Approximate values from a learned model (not first-principles results)

Task: estimate the ML-r2SCAN+U result for ZnMnF4 [P21/c] (at 300 kelvin).
Answer: isotopically pure lattice thermal conductivity 5.0 W/mK

Task: estimate the ML-r2SCAN+U result for BeCr2O6 [C2/c] (at 300 kelvin).
Answer: isotopically pure lattice thermal conductivity 3.9 W/mK

Task: estimate the ML-DFT (r2SCAN) result for BaMgF7 [P21/m] (at 300 kelvin).
Answer: isotopically pure lattice thermal conductivity 1.27 W/mK

Q: What does ML-DFT (r2SCAN) give for SnCuO3 [C2/c] (at 300 kelvin)?
A: The isotopically pure lattice thermal conductivity is 10.8 W/mK.

Q: What does ML-r2SCAN+rVV10 give for CsNpF6 [R-3] (at 300 K)?
A: The isotopically pure lattice thermal conductivity is 0.81 W/mK.

Q: What does ML-r2SCAN+D4 give for Si2Pd2S3O3 [P21/c] (temperature: 300)?
A: The lattice contribution to the thermal conductivity at room temperature (directional average, single isotope per element, r2SCAN + BTE) is 7.7 W/mK.

Task: estimate the ML-DFT (r2SCAN) result for Dy2Cd4TeO8 [P1].
Answer: lattice contribution to the thermal conductivity at room temperature (directional average, single isotope per element, r2SCAN + BTE) 2.08 W/mK

Q: What does ML-r2SCAN+rVV10 give for CsBa2MgGe2Bi2 [I-4] (temperature: 300)?
A: The lattice contribution to the thermal conductivity at room temperature (directional average, single isotope per element, r2SCAN + BTE) is 0.50 W/mK.

Q: What does ML-DFT (r2SCAN) give for InTaO4 [C2/m]?
A: The lattice contribution to the thermal conductivity at room temperature (directional average, single isotope per element, r2SCAN + BTE) is 7.0 W/mK.

Task: estimate the ML-DFT (r2SCAN) result for CuSc3O6 [P42/m].
Answer: lattice contribution to the thermal conductivity at room temperature (directional average, single isotope per element, r2SCAN + BTE) 7.7 W/mK

Task: estimate the ML-DFT (r2SCAN) result for Sr3MoN4 [Pbca].
Answer: lattice contribution to the thermal conductivity at room temperature (directional average, single isotope per element, r2SCAN + BTE) 1.86 W/mK

Task: estimate the ML-DFT (r2SCAN) result for Li2In4Cu2NiGeO12 [C2/c] (at 300 K).
Answer: isotopically pure lattice thermal conductivity 5.8 W/mK

Q: What does ML-r2SCAN+rVV10 give for NiSb2F12 [P-1] (at 300 K)?
A: The isotopically pure lattice thermal conductivity is 2.07 W/mK.

Task: estimate the ML-DFT (r2SCAN) result for Cu3TaTe2Se2 [Cmm2] (at 300 kelvin).
Answer: isotopically pure lattice thermal conductivity 4.6 W/mK

Q: What does ML-r2SCAN+rVV10 give for Na6LiHf3Zn4P9 [Cmm2]?
A: The lattice contribution to the thermal conductivity at room temperature (directional average, single isotope per element, r2SCAN + BTE) is 1.84 W/mK.

Task: estimate the ML-r2SCAN+rVV10 result for AgHgCd2InTeS4 [C2221] (at 300 kelvin).
Answer: isotopically pure lattice thermal conductivity 0.59 W/mK

Q: What does ML-DFT (r2SCAN) give for Li6O2(O2) [P3m1] (at 300 kelvin)?
A: The isotopically pure lattice thermal conductivity is 6.4 W/mK.

Task: estimate the ML-r2SCAN+U result for La3CeO6 [R-3] (at 300 K).
Answer: isotopically pure lattice thermal conductivity 5.0 W/mK

Q: What does ML-DFT (r2SCAN) give for RbAlO2 [R-3m] (temperature: 300)?
A: The lattice contribution to the thermal conductivity at room temperature (directional average, single isotope per element, r2SCAN + BTE) is 12.0 W/mK.

Q: What does ML-DFT (r2SCAN) give for ZrSn2O6 [P42/mnm] (at 300 kelvin)?
A: The isotopically pure lattice thermal conductivity is 23.4 W/mK.

Task: estimate the ML-DFT (r2SCAN) result for Ba4Sr3Ru7O26 [P21/m] (at 300 kelvin).
Answer: isotopically pure lattice thermal conductivity 1.16 W/mK

Task: estimate the ML-r2SCAN+U result for CaVSi2O7 [C2] (at 300 kelvin).
Answer: isotopically pure lattice thermal conductivity 5.1 W/mK

Q: What does ML-DFT (r2SCAN) give for Ca3InP3 [Pnma]?
A: The lattice contribution to the thermal conductivity at room temperature (directional average, single isotope per element, r2SCAN + BTE) is 2.12 W/mK.

Task: estimate the ML-DFT (r2SCAN) result for Ac3AsS3 [R3c] (temperature: 300).
Answer: lattice contribution to the thermal conductivity at room temperature (directional average, single isotope per element, r2SCAN + BTE) 1.74 W/mK

Task: estimate the ML-DFT (r2SCAN) result for BaCuSF [P4/nmm] (at 300 K).
Answer: isotopically pure lattice thermal conductivity 1.76 W/mK

Task: estimate the ML-DFT (r2SCAN) result for Sr2MnPtO6 [R-3] (at 300 K).
Answer: isotopically pure lattice thermal conductivity 2.27 W/mK

Q: What does ML-DFT (r2SCAN) give for BaRaAl4O8 [P4/nmm]?
A: The lattice contribution to the thermal conductivity at room temperature (directional average, single isotope per element, r2SCAN + BTE) is 3.9 W/mK.

Q: What does ML-DFT (r2SCAN) give for AuOF [Pmn21] (temperature: 300)?
A: The lattice contribution to the thermal conductivity at room temperature (directional average, single isotope per element, r2SCAN + BTE) is 6.6 W/mK.

Task: estimate the ML-r2SCAN+rVV10 result for KGaTe2 [I-42d] (at 300 kelvin).
Answer: isotopically pure lattice thermal conductivity 0.55 W/mK

Q: What does ML-DFT (r2SCAN) give for BaSr2(O2)3 [C2/m] (at 300 kelvin)?
A: The isotopically pure lattice thermal conductivity is 2.75 W/mK.

Task: estimate the ML-DFT (r2SCAN) result for Cd4Se3S [R3m].
Answer: lattice contribution to the thermal conductivity at room temperature (directional average, single isotope per element, r2SCAN + BTE) 6.5 W/mK

Task: estimate the ML-r2SCAN+U result for KFe2As4AuO14 [Imm2] (at 300 K).
Answer: isotopically pure lattice thermal conductivity 1.33 W/mK